- YPaO4 in Pc, #7, at 300 K: ML-DFT (r2SCAN) frequency below which heat is carried (90%) 239 cm-1